Estimated by a model fitted to DFT

{"compound": "tetragonal germanium oxide", "system": "complex of the vanadium interstitial and a lithium atom occupying a germanium lattice site", "method": "ML-predicted hybrid DFT (HSE06)", "association energy (> 0 is attractive) for (Li_{Ge}–vanadium_{i})^{-} from Li_{Ge}^{3-} + vanadium_{i}^{2+} [eV]": 3.67}
{"compound": "bixbyite In2O3", "system": "one La atom in place of a host In atom and one In atom in an interstitial position side by side", "method": "ML-HSE06", "binding energy (positive if they attract) (Fermi level at the conduction band's bottom) [eV]": 0.25}
{"compound": "wurtzite AlN", "space_group": "P63mc", "system": "B substituting for Al next to an extra, interstitial C atom", "method": "surrogate HSE06", "remark": "shallow levels aren't counted", "location of ε(+2/+1) above the valence band edge [eV]": 2.15}
{"compound": "polar orthorhombic HfO2", "system": "nearest-neighbor pair of interstitial iron and iron on the hafnium site", "method": "ML-predicted HSE06", "stabilization energy of the pair in Fe_Hf(0) + Fe_i(+3) → Fe_Hf–Fe_i(+3) [eV]": 0.9}
{"compound": "beta-Si3N4", "system": "complex of a Hf atom occupying a Si site and interstitial C", "method": "estimated HSE06", "remark": "shallow levels aren't counted", "position of the -1/-2 level above the VBM [eV]": 3.65}
{"compound": "HfZrO4", "space_group": "Pc", "system": "C on Hf's site next to K on Hf's site, an ordered alloy", "method": "estimated HSE06", "remark": "shallow levels aren't counted", "transition level above valence band (-3/-5) [eV]": 4.91}
{"compound": "baddeleyite (ZrO2)", "system": "C on the O site paired with Fe at a Zr site", "method": "ML-predicted HSE06", "remark": "shallow levels aren't counted", "thermodynamic +2/+1 level above the valence band [eV]": 3.13}
{"compound": "4H-SiC", "system": "interstitial Ni as a nearest neighbour of one Cu atom in an interstitial position", "method": "ML-estimated HSE06", "fixed-charge binding energy for Cu_i(+1) + Ni_i(+1) → Cu_i–Ni_i(+2) [eV]": -0.14}
{"compound": "2H-WSe2", "system": "magnesium at a tungsten site next to a Fe_i interstitial", "method": "ML-estimated HSE06", "complex binding energy for total charge +1 [eV]": 1.55}
{"compound": "h-BN", "space_group": "P63/mmc", "system": "first-neighbour pair formed by Cd occupying one B site and an extra Be atom between lattice sites", "method": "surrogate HSE06", "reaction energy gain for Cd_B(-1) + Be_i(+2) → Cd_B–Be_i(+1) [eV]": 3.8}
{"compound": "LiTaO3", "space_group": "R3c", "system": "vacancy-mediated I diffusion, rhombohedral, on O's site, paired with a vacancy of O, charge +3", "method": "ML-predicted HSE06", "migration enthalpy [eV]": 2.54}
{"compound": "α-Al2O3", "system": "Cl on O's site next to W on Al's site", "method": "ML-HSE06", "complex binding energy for total charge +2 [eV]": -0.21}